Au1 Cs3 In6 (Pm-3m) was studied in ML-r²SCAN, where its bare plasma frequency ω<sub>pl</sub> equals 1.34 eV.

Er1 Ga3 Pt6 (R-3c) was studied in ML-r²SCAN, where its bare plasma frequency ω<sub>pl</sub> equals 3.40 eV.